Estimates, from a fitted model

Columns: ML-estimated highest phonon frequency [cm⁻¹]; ML-estimated mean atomic volume [Å³]; ML-estimated total thermal conductivity [W/(m K)]
TlBrO3 740 17.3 1.06
magnesium fluosilicate 740 11.5 6.6
Cs0.4K0.6Cl 150 34 1.59
MnAl2H8 (space group P-4n2, No. 118) 2200 10.2 4.01
KLuSe2 190 28 2.95
Sb2Se2.99Te0.01 220 27 0.90
K2LiGa0.99Cr0.01F6 560 12.8 3.08
Cs2Cu(MoO4)2 (space group P-1) 970 19.0 1.53
Pr0.4In1.6AlNiO6Pb0.1 770 11.1 2.86
Nb0.7Ta0.3N1.06 640 10.6 39.0
ZnH4CSeN 2900 12.0 1.57
Cu2TeMo3O6 700 12.2 3.20
Sb2Pd2O5 680 15.1 5.5
LiRbCl2 270 27 1.31
Sr6Yb5O15 620 14.9 3.04
Nd0.85CoBi0.15O2.982 (space group Pnma, No. 62) 670 11.2 3.11